Calculated results with some random noise added

Formula; Symmetry; System; Method; Remark; Result
m-HfO₂; -; (Y_Hf–S_O) defect complex; approximate HSE; "S_O–Y_Hf(+7) may not be converged; the host may rearrange around S_O–Y_Hf(+5); S_O–Y_Hf(+5) may not be converged; a level of S_O–Y_Hf may be missing"; (5+/7+) level relative to the valence band maximum 0.44 eV
m-ZrO₂; -; (N_O–Ca_Zr) defect complex; approximate HSE; -; (2+/3+) level relative to the valence band maximum 0.98 eV
beta-Ga₂O₃; C2/m; (N_O–Al_Ga) defect complex; approximate HSE; Al_Ga–N_O(+3) has rearranged away from the named sites; (+/3+) level relative to the valence band maximum 1.02 eV
ZrSiO4; I41/amd; N on O's site next to a vacancy of O; approximate HSE; -; (3-/-) level relative to the valence band maximum 6.8 eV